# Learned estimates of DFT results for real and hypothetical materials (not simulated directly)

[ML-r2SCAN+rVV10 with HSE06 band edges] NiGe(001) [Pnma] contact on KLaTe2(0001) [R-3m], lattice match 3 (remark: this method failed a lab check): n-type SBH = 1.78 eV
[ML-r2SCAN+rVV10 with HSE06 band edges] TiN(100) [Fm-3m] contact on InAs(110) [F-43m] (remark: this method failed a lab check): n-type SBH = -0.31 eV
[ML-r2SCAN+rVV10 with HSE06 band edges] Pt(111) [Fm-3m] contact on Cu3TaS4(110) [P-43m] (remark: this method failed a lab check): n-type SBH = 1.59 eV
[ML-r2SCAN+rVV10 with HSE06 band edges] NbN(10-10) [P-6m2] contact on Al4C3(0001) [R-3m] (remark: this method failed a lab check): n-type SBH = 1.65 eV
[ML-r2SCAN+rVV10 with HSE06 band edges] Tb(10-10) [P6_3/mmc] contact on YScO3(100) [Pnma] (remark: this method failed a lab check; 4f levels left out): n-type SBH = 1.67 eV
[ML-r2SCAN+rVV10 with HSE06 band edges] YB6(111) [Pm-3m] contact on BN(0001) [P6_3/mmc], lattice match 2 (remark: this method failed a lab check): n-type SBH = 2.45 eV
[ML-r2SCAN+rVV10 with HSE06 band edges] W5Si3(100) [I4/mcm] contact on Ca2SnO4(010) [Pbam] (remark: this method failed a lab check): n-type SBH = 0.86 eV
[ML-r2SCAN+rVV10 with HSE06 band edges] Cmcm HfGe2(010) on R3m GeTe(11-20) (remark: this method failed a lab check): n-type SBH = 0.52 eV
[ML-r2SCAN+rVV10 with HSE06 band edges] Fm-3m Pt(111) on Fm-3m PbSe(100) (remark: this method failed a lab check): n-type SBH = -0.02 eV
[ML-r2SCAN+rVV10 with HSE06 band edges] Pm-3m ThTe(111) on C2/m Al2O3(100) (remark: this method failed a lab check): n-type SBH = 1.08 eV
[ML-r2SCAN+rVV10 with HSE06 band edges] Pb(100) [Fm-3m] contact on Ba3P2O8(01-15) [R-3m] (remark: this method failed a lab check): n-type SBH = 3.05 eV
[ML-r2SCAN+rVV10 with HSE06 band edges] LaRu2(110) [Fd-3m] contact on YF3(010) [Pnma] (remark: this method failed a lab check): n-type SBH = 2.97 eV
[ML-r2SCAN+rVV10 with HSE06 band edges] LuRh2(100) [Fd-3m] contact on Ge(100) [Fd-3m], lattice match 3 (remark: this method failed a lab check): n-type SBH = 0.62 eV
[ML-r2SCAN+rVV10 with HSE06 band edges] Nb2GaC(0001) [P6_3/mmc] contact on Rb2Te(111) [Fm-3m] (remark: this method failed a lab check): n-type SBH = -0.08 eV
[ML-r2SCAN+rVV10 with HSE06 band edges] P42/mnm IrO2(100) on P63mc ZnS(10-10) [4H polytype] (remark: this method failed a lab check): n-type SBH = 2.14 eV
[ML-r2SCAN+rVV10 with HSE06 band edges] FeNi(100) [P4/mmm] contact on Pr2O2Te(103) [I4/mmm] (remark: this method failed a lab check; 4f levels left out): n-type SBH = 0.83 eV
[ML-r2SCAN+rVV10 with HSE06 band edges] P4/mmm CoPt(101) on P-3m1 SrZn2As2(0001) (remark: this method failed a lab check): n-type SBH = 0.52 eV
[ML-r2SCAN+rVV10 with HSE06 band edges] TaIr3(100) [Pm-3m] contact on CaS(100) [Fm-3m] (remark: this method failed a lab check): n-type SBH = 0.54 eV
[ML-r2SCAN+rVV10 with HSE06 band edges] Zn(0001) [P6_3/mmc] contact on Ba3SiO5(001) [I4/mcm] (remark: this method failed a lab check): n-type SBH = 2.91 eV
[ML-r2SCAN+rVV10 with HSE06 band edges] Ti2AlC(0001) [P6_3/mmc] contact on AgAlTe2(101) [I-42d] (remark: this method failed a lab check): n-type SBH = 0.94 eV
[ML-r2SCAN+rVV10 with HSE06 band edges] IrO2(110) [P4_2/mnm] contact on CaO(100) [Fm-3m], lattice match 2 (remark: this method failed a lab check): n-type SBH = 4.02 eV
[ML-r2SCAN+rVV10 with HSE06 band edges] Cmcm ZrSi2(021) on R-3 CaMgC2O6(21-34) (remark: this method failed a lab check): n-type SBH = 2.78 eV
[ML-r2SCAN+rVV10 with HSE06 band edges] Ir2Si(010) [Pnma] contact on CaZrO3(100) [Pnma] (remark: this method failed a lab check): n-type SBH = 1.87 eV
[ML-r2SCAN+rVV10 with HSE06 band edges] NbRh3(110) [Pm-3m] contact on Al2O3(0001) [R-3c], lattice match 2 (remark: this method failed a lab check): n-type SBH = 4.23 eV
[ML-r2SCAN+rVV10 with HSE06 band edges] CoSi2(111) [Fm-3m] contact on Ga2O3(0001) [R-3c] (remark: this method failed a lab check): n-type SBH = 0.76 eV
[ML-r2SCAN+rVV10 with HSE06 band edges] P4/mmm TiAl(001) on C2/m MgV2O6(001) (remark: this method failed a lab check): n-type SBH = 0.47 eV
[ML-r2SCAN+rVV10 with HSE06 band edges] Pnma ZrPtGe(101) on F-43m TiCoSb(110) (remark: this method failed a lab check): n-type SBH = 0.56 eV
[ML-r2SCAN+rVV10 with HSE06 band edges] Ag(111) [Fm-3m] contact on Bi2O2Te(103) [I4/mmm] (remark: this method failed a lab check): n-type SBH = -0.44 eV
[ML-r2SCAN+rVV10 with HSE06 band edges] ZrSi2(010) [Cmcm] contact on Gd3GaO6(110) [Cmc2_1] (remark: this method failed a lab check; 4f levels left out): n-type SBH = 1.38 eV
[ML-r2SCAN+rVV10 with HSE06 band edges] Pnma SrNbO3(010) on Fd-3m B(100) (remark: this method failed a lab check): n-type SBH = 1.67 eV
[ML-r2SCAN+rVV10 with HSE06 band edges] ScSb(100) [Fm-3m] contact on Ho2O3(110) [Ia-3] (remark: this method failed a lab check; 4f levels left out): n-type SBH = 1.69 eV
[ML-r2SCAN+rVV10 with HSE06 band edges] Pb(100) [Fm-3m] contact on V2O5(001) [P2_1/m] (remark: this method failed a lab check): n-type SBH = 0.34 eV